Rough figures, taken from calculations and perturbed at random.

Evaluating the barrier to migration in the [0 0 1] direction for migration of the bromine interstitial in zircon-type ZrSiO4 (singly positive) with approximate HSE06 gives 0.27 eV.
System: migration of the molybdenum interstitial in diamond-cubic germanium (singly positive, unpaired electrons: 1) (remark: The search reached its limit of time before it had tried every likely hop, so a lower path is likelier than usual; The program warned of excitonic_instability at the lowest form or on the highest hop, so an electronic state may not be the lowest; If the spin changes on the way, to 3 unpaired electrons, the barrier in r2SCAN could be as low as 0.68 eV; If the spin changes on the way, to 5 unpaired electrons, the barrier in r2SCAN in the smaller cell could be as low as 0.83 eV); functional: approximate r2SCAN; 3D migration energy barrier E_m: about 0.95 eV.
We consider the interface of In0.75Ga0.25As0.1875P0.8125 with Ga0.125In0.875P, (001) orientation, at the in-plane lattice constant of InP, for which the approximate HSE06 with spin–orbit coupling barrier height for holes going from the first layer to the second layer is 0.3 eV.
Q: What is the approximate HSE06 ε(-3/-1) − E_v for the Si_C–Al_C complex in diamond (carbon)? A: about 4.87 eV.
The approximate HSE06 data give the E_m in the (0 0 1) plane for migration of the calcium interstitial in wurtzite beryllium oxide (doubly positive) (remark: r2SCAN's barrier changed by +0.30 eV from the smaller supercell to the larger, so it may not be converged in the cell's size) as 2.39 eV.
